1. monolayer HfS2 on ZrSiSe: ML-r2SCAN+rVV10 with HSE06 band edges (remark: this method failed a lab check) electron injection barrier 0.3 eV